Machine-learning estimates, not calculations

At the estimated r²SCAN+rVV10 level, Cu3NbSe4(110) on top of InS(100) shows a work of separation of 0.4 J/m².
At the estimated r²SCAN+rVV10 level, tetragonal MoO2(100) on top of TaNi2(001) shows a work of separation of 2.2 J/m².
According to estimated r²SCAN+rVV10, NiSi2(111) on top of ZnWO4(110) (remark: this method failed a lab check: work of separation) has a work of separation of 1.4 J/m².
At the estimated r²SCAN+rVV10 level, CoSn2(100) on top of Nb2GaC(0001) shows a work of separation of 3.1 J/m².
According to estimated r²SCAN+rVV10, BaSnO3(110) on top of hexagonal MoS2(0001) has a work of separation of 0.4 J/m².
According to estimated r²SCAN+rVV10, Rh(100) on top of Ni2Si(001) has a work of separation of 4.8 J/m².